Estimates, from a fitted model

# ML-estimated band gap energy [electron volts]; ML-estimated bulk modulus K [GPa]; ML-estimated melting point T_m [kelvin]
Zn0.97Cd0.03Te is 2.24 49.7 1466
Ho4Pd3S8Sr2 is 1.83 75 1732
Cs2Cd3O4 is 2.52 54 1248
Sn4Se3Te is 0.51 38.7 993
Na0.38Rb0.62AsO2 is 4.04 27.7 811
barium nitride is 0.82 36.7 1203
Zn2.73In0.009Al0.171N2 is 1.79 150 1582
Ba1.84Sr0.16GaSbS5 is 2.52 37.7 1287
Bi9S5.92Se0.08O7.5 is 1.29 65 1082
Na2MoSO6 is 4.04 32.6 852
Gd0.02La1.98MoO5 is 0.88 129 2102
RbHoSe4 is 1.72 35.4 1219
CdNdClO2 is 3.77 88 1644
CuEuGeSe4 is 1.37 43.2 1065
Sc2Se3S10 is 1.80 17.5 697
Im-3 LaFe4As11.96P0.04 is 0.09 124 1403
Sm4S3O4 is 2.61 101 1879
Ni0.8Co1.2Mo3O8 is 1.49 161 1558
Rb2Pb2O5 is 2.01 49.0 1124
Ba3LaCoRe0.97Rh0.03WO12 (R-3m, No. 166) is 1.77 110 1639
Al2SnO3F2 is 4.27 79 1341
MnIrS4 is 1.40 126 1439
AgAl0.6Ga0.4Te2 is 1.76 42.6 1058
BaMnSF is 2.04 56 1534
P21/m Ba2S2Se2Si is 3.42 34.6 1490
Sn0.07Ca0.93Se is 3.40 52 2086
Bi4SnSe7 is 0.40 44.2 941
MoWSe3.8S0.2 is 1.62 49.1 1494
Pr2ZnTe4 is 0.92 44.0 1458
CaHgGeSe4 is 2.25 37.5 1058
GaNi3AgSe5 is 0.86 65 1093
I-42m K3AsSe4 is 2.11 16.5 836